Estimates for ideal, clean interfaces

estimated r2SCAN+rVV10 predicts that cubic Nb$_3$Pt(111) on top of orthorhombic Cu$_2$SnTe$_3$(101) has a work of separation of 3.08 J/m².
estimated r2SCAN+rVV10 predicts that hexagonal SrAgP(10$\bar{1}$0) on top of wurtz-stannite Cu$_2$CdSiSe$_4$(010) has a work of separation of 0.54 J/m².
estimated r2SCAN+rVV10 gives β-Ta$_2$N(0001) on top of monoclinic Te$_2$O$_5$(100) (remark: this method failed a lab check: work of separation) a work of separation of 5.05 J/m².
estimated r2SCAN+rVV10 predicts that cubic TaC(100) on top of orthorhombic CaTi$_2$O$_4$(001) has a work of separation of 1.72 J/m².
estimated r2SCAN+rVV10 gives P42/mnm IrO2(100) on F-43m ScPtSb(110) (remark: this method failed a lab check: work of separation) a work of separation of 3.22 J/m².
estimated r2SCAN+rVV10 predicts that fcc Pt(110) on top of cubic YSb(100) has a work of separation of 3.04 J/m².
estimated r2SCAN+rVV10 predicts that cubic MgPd(100) on top of cubic TiN(100) has a work of separation of 1.93 J/m².
estimated r2SCAN+rVV10 gives TaN(10$\bar{1}$0) [P$\bar{6}$m2] on top of AlB2-type YSi$_2$(10$\bar{1}$0) a work of separation of 1.49 J/m².